# A fitted model's guesses for possibly hypothetical materials

compound & symmetry & method & result \\
\hline
Ba2LaInTe5 & Cmc21 & ML-DFT-HSE06 & ε_inf 7.27 \\
Na2RbP & Fm-3m, cubic & ML-DFT-r2SCAN & ε_inf 6.02 \\
Sr14Si3P12 & R3, rhombohedral & ML-DFT-HSE06 & ε_inf 7.50 \\
RuSi4P4 & P1, triclinic & ML-DFT-r2SCAN & ε_inf 13.5 \\
WNa4Se4S & P-1, triclinic & ML-DFT-r2SCAN & ion-clamped dielectric constant (r²SCAN) 5.00 \\
Ag2ZrF6 & C2/c & ML-DFT-HSE06 & ε_inf 2.76 \\
AcF3 & P6_3/m, hexagonal & ML-DFT-r2SCAN & ion-clamped dielectric constant (r²SCAN) 2.45 \\
MgInGaTe4 & I-4 & ML-DFT-r2SCAN & ion-clamped dielectric constant (r²SCAN) 7.60 \\
Mg4Zn3Cd2Se6S3 & P-1 & ML-HSE06, on the structure from r2SCANh & ion-clamped dielectric constant from the HSE06 hybrid functional 4.88 \\
CaZn(WO3)2 & C2/c & ML-DFT-HSE06 & ε_inf 5.43 \\
Cr2LaLiO8 & P-1, triclinic & ML-r2SCANh & ε_inf 3.64 \\
Hg3Ag3In3Zn3Mg2Se14 & Pca2_1, orthorhombic & ML-DFT-r2SCAN & ion-clamped dielectric constant (r²SCAN) 7.44 \\
Bi3Hg3P2Cl3O10 & P4_2/mcm, tetragonal & ML-DFT-HSE06 & ε_inf 4.42 \\
SnBi2CaO6 & R3, rhombohedral & ML-DFT-HSE06 & ε_inf 4.79 \\
SrBa2C9O9 & P1, triclinic & ML-DFT-r2SCAN & ion-clamped dielectric constant (r²SCAN) 3.06 \\
Mg4Si3Ag8IrO16 & I-4, tetragonal & ML-DFT-HSE06 & ε_inf 3.91 \\